Estimates, from a fitted model

Each compound, then its ML-estimated lattice constant c [nm]
tetragonal CsMg₄P₃ (P4/mmm): 0.961
hexagonal Se₆BiSb (P6₃/mmc): 1.514
Tb0.45Y0.55In5Rh (P4/mmm): 0.886
tetragonal Hf₄.₂₃Fe₀.₇₇P (P4/mcc): 0.4619
tetragonal SmCuO₃ (I4mm): 1.056
tetragonal Al₁₄MnIn₁₁ (I4₁/acd): 0.944
tetragonal Cs₂V₂Sb₂O (I4/mmm): 1.469
tetragonal Pr₂Ti₂S₂O₅ (I4/mmm): 2.392
LiCoSb (P4/nmm): 0.643
tetragonal La₂Li₀.₅₆Cu₀.₄₄O₄ (I4/mmm): 1.764
BaP2N2 (P4/mmm): 0.904
trigonal YbPb₂ (P-3m1): 0.882
trigonal GeMg₃Na₂P₄ (P-3m1): 0.849
hexagonal Lu₀.₈Zr₀.₂ (P6₃/mmc): 0.737
tetragonal EuMo₃Cu (I4mm): 0.838
tetragonal Te₅Hg₁₉ (I4/m): 0.625
rhombohedral MnSc₇Br₁₂ (R-3): 1.294
Ba3AlPO3 (P63/mmc): 1.268
hexagonal InB₁.₇C₀.₃ (P6/mmm): 0.810
hexagonal Co₉Ga₃Sn₄ (P-62c): 0.712
TlZn2H8C4Br2O3 (P321): 0.758
tetragonal MgBa₂Ni₂ (P4/mbm): 0.652
trigonal La₂O₂(SiN₂) (P-3m1): 0.772
Co3Sn1.85In0.15S2 (R-3m): 1.567